| Formula | Theory | Remark | WF_eff [eV] |
|---|---|---|---|
| W3Ti deposited on ZrO2 | ML-r2SCAN meta-GGA | a learned potential made the glass; this method failed a lab check | 3.9 |